Properties predicted by machine learning for possibly hypothetical materials (not simulated directly):

formula & space group & method & remark & result \\
\hline
AlInS2Se & Cc, no. 9 & ML-r²SCAN+rVV10 & - & direction-averaged phonon thermal conductivity of the isotopically pure crystal at 300 K from the Boltzmann transport equation with r2SCAN 3.7 W/(m K) \\
a-GeSbTeSe (atomic ratio Ge:Sb:Te:Se = 10:11:19:60) & - & ML-HSE & a learned potential made the glass & predicted bandgap without tail states 1.71 eV \\